ML-rev-vdW-DF2 gives cubic ZrOPo (space group P213) a heat of formation of -1.96 eV/atom.